Estimated by a model fitted to DFT

Crystal  Symmetry  System  Theory  Remark  Transition level above valence band (+1/0) [eV]
4H-silicon carbide  #186  defect pair of a silicon monovacancy and an iodine substitutional on silicon  estimated DFT-HSE06  shallow levels aren't counted  1.63